According to ML-r2SCANh, ordered Ba0.5Sr0.5ZrO3 (space group I4mm) has an electronic permittivity of 4.15.

At the ML-r²SCAN level, TiNi4Sn3O12 (space group P21) shows an electronic permittivity of 5.02.

At the ML-PBEsol+U, on the structure from r2SCAN level, Ba2Mn3HgTe6 (space group Cm) shows an electronic permittivity of 8.5.

According to ML-r²SCAN, distrontium zinc disilicate (space group C2/c) has an electronic permittivity of 2.88.

At the ML-r2SCAN and r2SCAN+rVV10 level, Cs9Nb3MoSe14 (space group P21) shows an electronic permittivity of 4.22.

According to ML-r²SCAN, Ca9In4B2Se12S6 (space group R-3m) has an electronic permittivity by r2SCAN of 5.12.

At the ML-r2SCANh level, lead(II) titanate (space group R3m) shows an electronic permittivity of 6.17.

According to ML-HSE06, Ni3CoO4 (space group Cmmm) has an electronic permittivity of 5.06.

At the ML-PBEsol+U level, Sr7CdIr2O12 (space group P-1) shows an electronic permittivity of 6.55.

According to ML-HSE06, dimagnesium silicate (space group I-42m) has an electronic permittivity of 2.38.

According to ML-HSEsol, FrGaP6Se5 (space group P-1) has an electronic permittivity of 5.36.

At the ML-HSE06, on the structure from r2SCAN level, NiSiO3 (space group R3c) shows an electronic permittivity of 3.77.

According to ML-r2SCAN+U+rVV10 and HSE06, Cr10H16NiO10 (space group P-1) has an electronic permittivity of 4.46.

At the ML-r²SCAN level, Ca14Zn7In2Sb8P8 (space group P21212) shows an electronic permittivity by r2SCAN of 10.9.

At the ML-r2SCAN+U and HSE06 level, Mg2CaBiO6 (space group P1) shows an electronic permittivity of 4.22.

At the ML-HSE06 level, La3Bi3SeO12 (space group R-3) shows an electronic permittivity of 5.00.

According to ML-HSE06, Ca(VF6)F (space group P-1) has an electronic permittivity of 2.43.

At the ML-HSE06 level, ordered Sr0.5Ca0.5O2 (space group P2/c) shows an electronic permittivity of 2.94.

At the ML-HSE06, on the structure from r2SCAN+U level, CaHo2NiO5 (space group Immm) shows an electronic permittivity of 3.98.

At the ML-HSE06 level, Sr3In2Ge3O12 (space group Ia-3d) shows an electronic permittivity of 3.35.

At the ML-r²SCAN level, NaZnAlN2 (space group P2/m) shows an electronic permittivity of 4.81.

According to ML-HSE06, CaEuP2O7 (space group P-1) has an electronic permittivity of 2.73.

At the ML-r²SCAN level, ScGa3O6 (space group Cm) shows an electronic permittivity by r2SCAN of 3.92.

According to ML-HSE06, Ba6Nb2O11 (space group P1) has an electronic permittivity of 3.80.

At the ML-HSE06 level, zinc(II) iodide (space group Pbcn) shows an electronic permittivity of 4.15.

At the ML-HSE06 level, Bi(BF4)3 (space group P1) shows an electronic permittivity of 2.06.

According to ML-HSE06, ordered MgSe0.2S0.8 (space group P63/mcm) has an electronic permittivity of 5.04.

According to ML-HSE06, Sr3Fe2TeO9 (space group P-3m1) has an electronic permittivity of 4.32.

At the ML-PBE0 level, Ba7SrHgSi12O15(CN2)6N8 (space group P1) shows an electronic permittivity of 2.94.

According to ML-HSE06, GaOF (space group Cmcm) has an electronic permittivity of 2.80.

According to ML-HSE06, on the structure from r2SCAN+U, La3YSc2Cr2O16 (space group P-1) has an electronic permittivity of 4.26.

According to ML-HSE06, bismuth orthoarsenate (space group I41/a) has an electronic permittivity of 4.67.